Surrogate-model predictions

ML-estimated HSE06 run on α-aluminum(III) oxide, (Zr(Al)–Y(Al)) defect complex (remark: shallow levels aren't counted) finished: charge-state transition level (−/2−) referenced to the VBM = 7.88 eV
surrogate HSE06 run on rutile SnO2 in P42/mnm, C on O's site next to interstitial K (remark: shallow levels aren't counted) finished: charge-state transition level (5+/3+) referenced to the VBM = 1.13 eV
estimated HSE06 run on 4H-carborundum, vanadium substituting for silicon adjacent to selenium substituting for carbon (remark: shallow levels aren't counted) finished: charge-state transition level (2+/+) referenced to the VBM = 0.96 eV
ML-HSE06 run on o-hafnium(IV) oxide in Pca21, #29, (Na(i)–Si(O)) defect complex (remark: shallow levels aren't counted) finished: charge-state transition level (7+/5+) referenced to the VBM = 2.02 eV
surrogate HSE06 run on gallium mononitride, (Sn(Ga)–Mo(Ga)) defect complex (remark: shallow levels aren't counted) finished: charge-state transition level (2+/+) referenced to the VBM = 2.1 eV
ML-predicted HSE06 run on diamond cubic Si in Fd-3m, S on Si's site next to interstitial Cr (remark: shallow levels aren't counted) finished: charge-state transition level (+/0) referenced to the VBM = 0.97 eV
surrogate HSE06 run on low quartz (silicon(IV) oxide), (Be(Si)–As(O)) defect complex (remark: shallow levels aren't counted) finished: charge-state transition level (+/0) referenced to the VBM = 3.28 eV
surrogate HSE06 run on beta-gallium sesquioxide, (Cu(i)–Mn(Ga)) defect complex (remark: shallow levels aren't counted) finished: charge-state transition level (2+/+) referenced to the VBM = 1.68 eV
surrogate HSE06 run on beta-trisilicon tetranitride in P63/m, #176, (Zr(Si)–Zn(Si)) defect complex (remark: shallow levels aren't counted) finished: charge-state transition level (−/2−) referenced to the VBM = 1.54 eV
ML-HSE06 run on hexagonal La2O3 in P-3m1, Ga on La's site next to Zr on La's site (remark: shallow levels aren't counted) finished: charge-state transition level (+/−) referenced to the VBM = 4.29 eV
ML-HSE06 run on wurtzite AlN in P63mc, interstitial H next to interstitial Ni (remark: shallow levels aren't counted) finished: charge-state transition level (3+/2+) referenced to the VBM = 0.53 eV
ML-predicted HSE06 run on germanium, (Cu(i)–Sb(Ge)) defect complex (remark: shallow levels aren't counted) finished: charge-state transition level (2+/0) referenced to the VBM = 0.64 eV
ML-estimated HSE06 run on magnesium monoxide, (Nb(Mg)–F(O)) defect complex (remark: shallow levels aren't counted) finished: charge-state transition level (4+/3+) referenced to the VBM = 2.01 eV
surrogate HSE06 run on monoclinic zirconium(IV) oxide, (W(Zr)–Ti(Zr)) defect complex (remark: shallow levels aren't counted) finished: charge-state transition level (2+/+) referenced to the VBM = 3.04 eV
ML-estimated HSE06 run on h-boron nitride, (Ni(i)–Al(B)) defect complex (remark: shallow levels aren't counted) finished: charge-state transition level (+/0) referenced to the VBM = 2.28 eV
surrogate HSE06 run on tungstenite (tungsten(IV) sulfide) in P63/mmc, #194, (Ni(i)–Li(W)) defect complex (remark: shallow levels aren't counted) finished: charge-state transition level (0/−) referenced to the VBM = 0.27 eV